Wherever a method is named below, the value is a machine-learned estimate of what it would give, not a calculation or measurement. Some random noise has been added.

If you need the E_b (neutral defects, isolated defects minus complex) for interstitial Ti next to interstitial Ti in diamond-cubic Ge (Fd-3m), ML-estimated hybrid DFT (HSE06) gives 1.3 eV.
Here the E_b (positive = bound) for neutral pair from neutral constituents for the Pt–Mo complex (Ptᵢ–Moᵢ) in diamond cubic Si (Fd-3m) is given by ML-estimated hybrid DFT (HSE06) as 1.1 eV.
Estimated trap binding energy (last interstitial only, all species neutral, positive if trapped) for the complex formed when interstitial Pd joins a vacancy whose nearest neighbours include three N in Si-I (ML-estimated hybrid DFT (HSE06)): about 1.74 eV.
In the ML-estimated hybrid DFT (HSE06) description of a B-on-Ge substitution adjacent to a Hf-on-Si substitution (B_Ge–Hf_Si) in zinc-blende SiGe (an ordered alloy), the binding energy Eb (> 0 is attractive) for neutral pair from neutral constituents is about 0.74 eV.
Going by ML-estimated hybrid DFT (HSE06), the neutral-interstitial binding energy for a single Co interstitial bound to the vacancy-centred Al4V cluster in Ge should be 2.17 eV.
The ML-estimated hybrid DFT (HSE06) functional places the interstitial-to-cluster binding energy for the defect in Si-I made by adding Al at an interstitial site to a single In2V defect (remark: all defects neutral) at 3.08 eV.
The ML-estimated hybrid DFT (HSE06) number for the pairing energy for neutral defects (positive = bound) of a Na_i-Ni_Si pair in zinc-blende SiGe (F-43m, alloy with ordered site occupancy) is about 1.47 eV.
